Estimates, from a fitted model

# ML-estimated E_g [electron volts]; ML-estimated characteristic Debye temperature [K]
Br1 Hg3 In1 Se4 1.8 135
Hf1 S1 Te1 0.69 193
InTi4S8 0.34 315
Bi2 S6 Zn1 1.2 219
Y2Se3 2.2 246
Bi2 Ca3 O6 [No. 139] 3.0 298
Hf1 Se5 Tb2 0.8 240
NaB3Pb2O7 3.7 295